magnesium monosulfide (Fm-3m, #225), (100) slab | ML-DFT-r2SCAN | ionisation energy 5.75 eV